An As interstitial (As_i) in ordered AlAs0.25P0.75 [P-43m] (in the growth environment that most promotes this defect) was studied in ML-r²SCAN with HSE06 band edges (remark: further charges may be stable), where its defect formation energy at mid-gap equals 3.69 eV.

The (0001) facet of Ba4Yb2Ga4WO16 [P-3m1] was studied in ML-DFT (r2SCAN), where its VBM depth below vacuum equals 4.63 eV.

amorphous Hf52Zr38Al10 oxide was studied in ML-DFT (r2SCAN) (remark: a learned potential made the glass), where its static relative permittivity equals 20.0.

double-layer InSeBr was studied in ML-r²SCAN+rVV10 (remark: this method failed a lab check), where its separation energy per unit area equals 0.204 J/m^2.

Within ML-DFT (r2SCAN), the a-SiO2/a-HfO2 interface with Nb–P oxide interlayer (cation ratio 75:25) (remark: a learned potential made the glass; this method failed a lab check; the HfO2 is largely crystalline) is found to have a Vt shift of -0.325 V.

the tetragonal TaBO4(110)/InSe(0001) (P6_3/mmc) interface was studied in ML-r²SCAN+rVV10 (remark: this method failed a lab check), where its work of separation per unit area equals 0.24 J/m^2.

amorphous Si0.82B0.18O0.66N0.84 was studied in ML-r²SCAN with HSE06's shift (remark: a learned potential made the glass; this method failed a lab check), where its predicted Tauc gap equals 4.92 eV.

Be4GaBi2 [P1] was studied in ML-DFT (r2SCAN), where its predicted Eg equals 0.00 eV.